Estimated by a model fitted to DFT

1. diamond cubic Si (Fd-3m), Hf on Si's site next to Pt on Si's site: ML-estimated HSE06 hybrid DFT binding energy of the complex ((Hf_Si-Pt_Si)^{0} formed from Hf_Si^{0} + Pt_Si^{0}, positive = bound) 0.57 eV
2. α-SnO (P4/nmm), C on O's site next to a vacancy of Sn: estimated HSE06 hybrid DFT binding energy of the complex ((C_O-V_Sn)^{2+} formed from C_O^{4+} + V_Sn^{2-}, positive = bound) 3.64 eV
3. rutile TiO2 (P4_2/mnm, #136), O vacancy adjacent to an Ag dopant on a Ti site (VO–AgTi): estimated HSE06 hybrid DFT binding energy of the complex ((Ag_Ti-V_O)^{2+} formed from Ag_Ti^{0} + V_O^{2+}, positive = bound) 0.64 eV
4. baddeleyite-type HfO2, W dopant on a Hf site adjacent to a W dopant on a Hf site (WHf–WHf): ML-estimated HSE06 hybrid DFT (remark: shallow levels aren't counted) trap level Et − Ev (+/0) 3.57 eV
5. 4H-SiC, C vacancy adjacent to an Au dopant on a C site (VC–AuC): ML-predicted HSE06 hybrid DFT binding energy of the complex ((Au_C-V_C)^{2-} formed from Au_C^{2-} + V_C^{0}, positive = bound) 2.49 eV
6. HfZrO4 (Pc, #7), Hf vacancy adjacent to a W dopant on a Hf site (VHf–WHf), an ordered alloy: estimated HSE06 hybrid DFT binding energy of the complex ((W_Hf-V_Hf)^{3-} formed from W_Hf^{+} + V_Hf^{4-}, positive = bound) 1.03 eV
7. Cu2O (Pn-3m, #224), Ga hopping between interstitial positions, cuprite, +3 charge state: ML-r2SCAN meta-GGA migration barrier 0.56 eV
8. GaN, Ga interstitial adjacent to F at an interstitial site (Ga_i–F_i): ML-estimated HSE06 hybrid DFT binding energy of the complex (neutral defects, positive = bound) 3.63 eV
9. alpha-Al2O3, C at an interstitial site adjacent to a Ga dopant on an O site (C_i–Ga_O): surrogate HSE06 hybrid DFT binding energy of the complex ((Ga_O-C_i)^{8+} formed from Ga_O^{4+} + C_i^{4+}, positive = bound) -2.77 eV
10. cubic Sc2O3 (Ia-3, #206), Cu at an interstitial site adjacent to a Zr dopant on a Sc site (Cu_i–Zr_Sc): estimated HSE06 hybrid DFT binding energy of the complex ((Zr_Sc-Cu_i)^{2-} formed from Zr_Sc^{-} + Cu_i^{-}, positive = bound) 0.39 eV
11. β-Ga2O3 (C2/m), Mg on Ga's site next to interstitial vanadium (V, which isn't a vacancy): ML-HSE06 hybrid DFT binding energy of the complex ((Mg_Ga-vanadium_i)^{+} formed from Mg_Ga^{-} + vanadium_i^{2+}, positive = bound) 1.07 eV
12. AlN, Zn dopant on an Al site adjacent to a Fe dopant on an Al site (ZnAl–FeAl): ML-estimated HSE06 hybrid DFT (remark: shallow levels aren't counted) trap level Et − Ev (0/-) 1.15 eV
13. sinoite (Si2N2O), Be dopant on a Si site adjacent to an As dopant on an O site (BeSi–AsO): ML-estimated HSE06 hybrid DFT binding energy of the complex (neutral defects, positive = bound) 3.47 eV
14. diamond (C), substitutional S dopant adjacent to a substitutional Pd dopant (SC–PdC): surrogate HSE06 hybrid DFT binding energy of the complex ((Pd_C-S_C)^{2-} formed from Pd_C^{2-} + S_C^{0}, positive = bound) 3.34 eV
15. monoclinic ZrO2, Fe at an interstitial site adjacent to a Mg dopant on a Zr site (Fe_i–Mg_Zr): ML-HSE06 hybrid DFT (remark: shallow levels aren't counted) trap level Et − Ev (+/0) 2.23 eV
16. c-In2O3, S dopant on an O site adjacent to a Fe dopant on an In site (SO–FeIn): estimated HSE06 hybrid DFT (remark: shallow levels aren't counted) trap depth Ec − Et (+/0) 0.75 eV
17. 2H-WSe2 (P63/mmc), Ge on W's site next to S on Se's site: estimated HSE06 hybrid DFT binding energy of the complex ((Ge_W-S_Se)^{2-} formed from Ge_W^{2-} + S_Se^{0}, positive = bound) 0.02 eV
18. GaAs (F-43m), P migration by the interstitial mechanism, zinc-blende, charge 0: ML-predicted r2SCAN meta-GGA migration barrier 0.7 eV
19. MgO, Na at an interstitial site adjacent to a C dopant on a Mg site (Na_i–C_Mg): ML-predicted HSE06 hybrid DFT binding energy of the complex ((C_Mg-Na_i)^{2-} formed from C_Mg^{3-} + Na_i^{+}, positive = bound) 2.45 eV
20. 2H-MoS2 (P6_3/mmc, #194), O dopant on a S site adjacent to a Hf dopant on a Mo site (OS–HfMo): estimated HSE06 hybrid DFT binding energy of the complex ((Hf_Mo-O_S)^{0} formed from Hf_Mo^{0} + O_S^{0}, positive = bound) 0.56 eV
21. cubic Y2O3 (Ia-3), Sn on Y's site next to W on Y's site: surrogate HSE06 hybrid DFT (remark: shallow levels aren't counted) trap level Et − Ev (4+/3+) 2.03 eV
22. HfSiO4 (I4_1/amd, #141), Ga dopant on a Si site adjacent to a Cu dopant on a Hf site (GaSi–CuHf): ML-predicted HSE06 hybrid DFT binding energy of the complex ((Cu_Hf-Ga_Si)^{4-} formed from Cu_Hf^{3-} + Ga_Si^{-}, positive = bound) -0.83 eV